Rough figures, taken from calculations and perturbed at random

Within approximate HSE, the N–Ta complex (N_O–Ta_Zr) in monoclinic zirconium(IV) oxide (remark: N_O–Ta_Zr(+6) may not be converged) is found to have a binding energy (positive if they attract) (N_O(+5) + Ta_Zr(+1) → N_O–Ta_Zr(+6)) of -1.42 eV.
Within approximate HSE, the La–W complex (La_Hf–W_Hf) in hafnium zirconate (Pc) (ordered alloy phase) (remark: some electrons of La_Hf–W_Hf(-5) may be the host's own; La_Hf–W_Hf(-5) may not be converged; some electrons of W_Hf(-4) may be the host's own) is found to have a binding energy (positive if they attract) (La_Hf(-1) + W_Hf(-4) → La_Hf–W_Hf(-5)) of -0.18 eV.
The Au–B complex (Au_Si–B_Si) in elemental silicon was studied in approximate HSE, where its binding energy (positive if they attract) (Au_Si(-1) + B_Si(-1) → Au_Si–B_Si(-2)) equals -0.43 eV.
Within approximate HSE, the Si–vacancy complex (Si_Ge–V_Ge) in argutite (germanium(IV) oxide) (remark: Si_Ge–v_Ge can rearrange into a lower defect; v_Ge can rearrange into a lower defect) is found to have a binding energy (positive if they attract) (Si_Ge(0) + v_Ge(-3) → Si_Ge–v_Ge(-3)) of 0.69 eV.
Al on Sn's site next to Ga on Sn's site in rutile SnO2 (P42/mnm) was studied in approximate HSE (remark: the host may rearrange around Al_Sn–Ga_Sn(0)), where its binding energy (positive if they attract) (between neutral defects) equals 0.09 eV.
In migration by the vacancy mechanism in Al2O3 (R-3c) (corundum, on Al's site, paired with a vacancy of Al, charge -3) was studied in approximate r²SCAN, where its migration barrier (in all three dimensions) equals 2.67 eV.
The F–H complex (F_N–Hᵢ) in gallium mononitride was studied in approximate HSE, where its binding energy (positive if they attract) (Fermi level at mid-gap) equals 0.09 eV.
The F–N complex (F_O–N_O) in C-type scandium sesquioxide was studied in approximate HSE, where its transition level above valence band (0/-1) equals 5.23 eV.
Within approximate HSE, the O–O complex (Oᵢ–Oᵢ) in quartz (silicon(IV) oxide) (P3₂21) is found to have a binding energy (positive if they attract) (Fermi level at the valence band's top) of 0.57 eV.
Within approximate HSE, the B–Sc complex (B_Al–Sc_Al) in aluminium nitride is found to have a binding energy (positive if they attract) (B_Al(0) + Sc_Al(0) + e⁻ → B_Al–Sc_Al(-1)) of 0.29 eV.
Within approximate HSE, N on O's site next to N on O's site in β-Ga2O3 (C2/m) is found to have a transition level above valence band (+3/+2) of 1.67 eV.
Within approximate HSE, the Zr–H complex (Zr_Hf–Hᵢ) in ferroelectric orthorhombic hafnium(IV) oxide is found to have a binding energy (positive if they attract) (Zr_Hf(0) + H_i(-1) → Zr_Hf–H_i(-1)) of -0.07 eV.
The O–vacancy complex (O_As–V_As) in aluminium arsenide was studied in approximate HSE (remark: the host may rearrange around O_As–v_As(+2); O_As–v_As can rearrange into a lower defect; at or just beyond a band edge in HSE06), where its transition level below conduction band (+4/+2) equals 2.41 eV.
Within approximate r²SCAN, B migration by the interstitial mechanism in CaF2 (Fm-3m) (fluorite-type, charge -1, unpaired electrons: 2) is found to have a migration barrier (in all three dimensions) of 0.34 eV.
Sn on C's site next to interstitial H in C (Fd-3m) was studied in approximate HSE, where its binding energy (positive if they attract) (Sn_C(0) + H_i(0) → Sn_C–H_i(0)) equals -0.68 eV.
The vacancy–H complex (V_Ga–Hᵢ) in gallium monophosphide was studied in approximate HSE (remark: v_Ga can rearrange into a lower defect), where its binding energy (positive if they attract) (v_Ga(-1) + H_i(+1) → v_Ga–H_i(0)) equals 2.27 eV.